{"compound": "rhombohedral Cd₂MnSnO₆", "space_group": "R3, #146", "system": "hydrogen at an interstitial site", "method": "ML-DFT-HSE06", "remark": "further charges may be stable", "acceptor level (0/-) above Ev [eV]": 2.98}
{"compound": "rhombohedral Ag₃VSe₃S", "space_group": "R3m, #160", "system": "missing vanadium atom", "method": "ML-DFT-HSE06", "remark": "further charges may be stable", "acceptor level (0/-) above Ev [eV]": 0.67}
{"compound": "BaPdTeO6", "space_group": "P312", "system": "N on O's site", "method": "ML-DFT-HSE06", "remark": "further charges may be stable", "acceptor level (0/-) above Ev [eV]": 2.61}
{"compound": "monoclinic C₁₀H₈N₆", "space_group": "P2₁, #4", "system": "nitrogen self-interstitial", "method": "ML-DFT-HSE06", "remark": "further charges may be stable", "acceptor level (0/-) above Ev [eV]": 2.58}
{"compound": "rhombohedral Au₂P₂S₆", "space_group": "R-3m, #166", "system": "missing sulfur atom", "method": "ML-r2SCAN+rVV10 with HSE06 band edges", "remark": "further charges may be stable", "acceptor level (0/-) above Ev [eV]": 1.71}
{"compound": "monoclinic SrSn(PO₄)₂", "space_group": "C2/c, #15", "system": "lithium substituting for strontium", "method": "ML-r2SCAN with HSE06 band edges", "remark": "further charges may be stable", "acceptor level (0/-) above Ev [eV]": 1.68}
{"compound": "BN", "space_group": "F-43m", "system": "Be on B's site", "method": "ML-DFT-r2SCAN", "remark": "further charges may be stable", "acceptor level (0/-) above Ev [eV]": 0.36}
{"compound": "Sb2Te3", "space_group": "R-3m", "system": "C on Sb's site", "method": "ML-r2SCAN+rVV10 with HSE06 band edges", "remark": "further charges may be stable", "acceptor level (0/-) above Ev [eV]": 0.00}
{"compound": "monoclinic CsMgP₃O₉", "space_group": "C2/c, #15", "system": "lithium substituting for magnesium", "method": "ML-r2SCAN with HSE06 band edges", "remark": "further charges may be stable", "acceptor level (0/-) above Ev [eV]": 1.99}
{"compound": "trigonal ordered Mg₀.₅Cd₀.₅Te₀.₅S₀.₅", "space_group": "P3m1, #156", "system": "antimony substituting for tellurium", "method": "ML-DFT-HSE06", "remark": "further charges may be stable", "acceptor level (0/-) above Ev [eV]": 0.70}
{"compound": "monoclinic Mg₂P₂O₇", "space_group": "C2/m, #12", "system": "calcium substituting for magnesium", "method": "ML-DFT-HSE06", "remark": "further charges may be stable", "acceptor level (0/-) above Ev [eV]": 6.81}
{"compound": "tetragonal CuGaS₂", "space_group": "I-42d, #122", "system": "magnesium substituting for gallium", "method": "ML-r2SCAN with HSE06 band edges", "remark": "further charges may be stable", "acceptor level (0/-) above Ev [eV]": 0.09}
{"compound": "cubic LaAuSn", "space_group": "F-43m, #216", "system": "hydrogen at an interstitial site", "method": "ML-DD-RSH-CAM", "remark": "further charges may be stable", "acceptor level (0/-) above Ev [eV]": 0.08}
{"compound": "rhombohedral Ba₃Sc₄O₉", "space_group": "R-3m, #166", "system": "gadolinium substituting for barium", "method": "ML-r2SCAN with HSE06 band edges", "remark": "further charges may be stable; 4f levels left out", "acceptor level (0/-) above Ev [eV]": 4.67}
{"compound": "monoclinic Hg₂ZnS₃", "space_group": "Cc, #9", "system": "lithium substituting for mercury", "method": "ML-DFT-HSE06", "remark": "further charges may be stable", "acceptor level (0/-) above Ev [eV]": 0.00}
{"compound": "BaZnSb2O5", "space_group": "I-4c2", "system": "Zn on Ba's site", "method": "ML-DFT-HSE06", "remark": "further charges may be stable", "acceptor level (0/-) above Ev [eV]": 2.90}